# Approximate values from a learned model for known or invented materials

When FeO6Sc3 (space group Ibca) is calculated with ML-HSE06, on the structure from r²SCAN+U, the ε_inf is 4.23.